A fitted model's guesses for real and hypothetical materials:

Crystal, Symmetry, Method, Remark, Result
HoHIBr, "R3m, #160", ML-r²SCAN+rVV10 shifted to the HSE06 gap, -, real part of the refractive index at 589 nm with the electric field perpendicular to c 2.34
Nb2Pt2YSb, "I-42d, #122", ML-r2SCAN, -, highest piezoelectric harvester figure of merit 0.68 GPa
RaSi2S5, "I-42d, #122", ML-r2SCAN, -, average LO phonon energy 23.8 meV
ZrAgNSe, "P4/nmm, #129", ML-r²SCAN + SOC, -, conduction-band spin-splitting coefficient α 0.0000 eV Å
NaH2AsO4, "Pna21, #33", ML-HSE06, -, high-frequency polarizability α∞ 7.3 Å³ per formula unit
Sc2Rh, "I4/mcm, #140", ML-r2SCAN, -, ρλ along the worst axis 18.4 ×10⁻¹⁶ Ω m²
"glassy Zr–Al–Hf–O–N (18.3 at.% Zr, 10.2 at.% Al, 8 at.% Hf, 54.6 at.% O and 8.9 at.% N)", -, ML-r²SCAN+rVV10, a learned potential made the glass, average coordination number of the cations 5.83
Y3Cu4Si4, Immm, ML-r2SCAN, -, −Re(ε)/Im(ε) at a wavelength of 633 nm 0.00
AgFe3S5, P212121, ML-DD-r²SCANH with spin-orbit coupling, -, lowest direct band-to-band transition energy minus band gap in DD-r2SCANH 0.081 eV
MnSc2O4, "Fd-3m, #227", ML-r²SCAN + SOC, -, valence-band linear Rashba/Dresselhaus spin-splitting coefficient 0.0000 eV Å
La2CrCuGe2, "P-6m2, #187", ML-r2SCAN, -, imaginary dielectric function ε2 (interband only) at 1 eV 24.8
SrScGa3Rh, "P6/mmm, #191", ML-r2SCAN, -, magnetic moment 0.000 μB per atom
Sc2ZrAlN, "P4/mmm, #123", ML-r2SCAN, -, stiffness coefficient c12 60 GPa
Ti4Sn2AlN, "P-3m1, #164", ML-r2SCAN, -, density of states at the Fermi level 0.624 per eV per atom
Au4Cu3In, "R-3m, #166", ML-LDA, -, volume per atom 15.0 A^3/atom
cubic PdSb2(100) contact on hexagonal CdS(10-10), -, ML-r²SCAN+rVV10 with HSE06 band edges, this method failed a lab check, barrier height ΦBp 1.49 eV